KSb [P2₁2₁2₁, no. 19] / ML-r2SCAN+rVV10 / B_0: 15.7 GPa
CaPtF6 [R-3] / ML-r2SCAN / optical dielectric constant calculated with r2SCAN: 2.40
a-Al₀.₅₇P₀.₁₉Y₀.₁₇Si₀.₀₇Ox / ML-r2SCAN+rVV10 (remark: a learned potential made the glass) / tensile modulus: 106 GPa
BGeVO6 [P42nm] / ML-HSE06 / high-frequency dielectric constant: 5.42